Estimates for ideal, clean interfaces

estimated r2SCAN+rVV10 gives P3121 GeO2(10-10) on P63/mmc BaNiO3(10-10) a work of separation of 1.6 J/m².

estimated r2SCAN+rVV10 gives P42/mnm IrO2(110) on Pnma MgB4(101) (remark: this method failed a lab check: work of separation) a work of separation of 3.37 J/m².

estimated r2SCAN+rVV10 predicts that the interface between Zn (0001) and Y$_2$Si$_2$O$_7$ (111) (thortveitite structure) (remark: this method failed a lab check: a work of adhesion's change between two substrates) has a work of separation of 0.6 J/m².

estimated r2SCAN+rVV10 predicts that hexagonal LaGa$_2$ (10-11)/tetragonal WSi$_2$ (101) has a work of separation of 2.2 J/m².

estimated r2SCAN+rVV10 predicts that orthorhombic NiSi (001)/orthorhombic Ca$_2$Sn (100) (remark: this method failed a lab check: work of separation) has a work of separation of 2.04 J/m².

estimated r2SCAN+rVV10 predicts that fcc Pt (100)/orthorhombic PtGeSe (010) (remark: this method failed a lab check: work of separation) has a work of separation of 2.3 J/m².

estimated r2SCAN+rVV10 gives cubic Nb$_3$Ge (111)/rhombohedral KLaO$_2$ (0001) (remark: this method failed a lab check: work of separation) a work of separation of 0.51 J/m².

estimated r2SCAN+rVV10 predicts that fcc Au (110)/cubic GaAs (111)B (remark: this method failed a lab check: work of separation) has a work of separation of 1.91 J/m².

estimated r2SCAN+rVV10 predicts that tetragonal PaAs$_2$ (001)/orthorhombic SnS (100) (remark: this method failed a lab check: work of separation) has a work of separation of 0.47 J/m².

estimated r2SCAN+rVV10 gives rock-salt ThSe (100)/tetragonal Ag$_2$BaGeS$_4$ (110) (remark: this method failed a lab check: work of separation) a work of separation of 0.86 J/m².

estimated r2SCAN+rVV10 gives P6/mmm MgB2(10-11) on Immm Na2PtO2(001) (remark: this method failed a lab check: work of separation) a work of separation of 1.32 J/m².

estimated r2SCAN+rVV10 gives hexagonal La$_{10}$Si$_8$O$_3$ (10-10)/tetragonal Zr$_9$S$_2$ (101) a work of separation of 2.65 J/m².